Estimates for ideal, clean interfaces

surrogate r²SCAN+rVV10 run on Cu3Au(111)/B-terminated NbB2(0001) stack (remark: this method has passed no lab check, and failed one on pairs that react) finished: ideal work of separation = 3.07 J m⁻²
surrogate r²SCAN+rVV10 run on PaAs2(001) (P4/nmm) on CuAu3(100) (Pm-3m) finished: ideal work of separation = 2.14 J m⁻²
surrogate r²SCAN+rVV10 run on TaAs2(20-1) (C2/m) on ZnCN2(110) (I-42d) (remark: this method failed a lab check: work of separation) finished: ideal work of separation = 0.67 J m⁻²
surrogate r²SCAN+rVV10 run on TaB2(0001) (P6/mmm) on NbSe2(0001) (P63/mmc) finished: ideal work of separation = 2.5 J m⁻²
surrogate r²SCAN+rVV10 run on Rh(111) (Fm-3m) on BaAgSb(10-10) (P63/mmc) (remark: this method failed a lab check: work of separation) finished: ideal work of separation = 1.69 J m⁻²
surrogate r²SCAN+rVV10 run on Fd-3m HfW2(100) on I4/mcm Cr5B3(101) finished: ideal work of separation = 6.04 J m⁻²
surrogate r²SCAN+rVV10 run on R32 Ni3S2(10-11) on P6/mmm YCu5(10-10) finished: ideal work of separation = 2.62 J m⁻²
surrogate r²SCAN+rVV10 run on BiOI(001) (P4/nmm) on BaS3(100) (P-421m) finished: ideal work of separation = 0.29 J m⁻²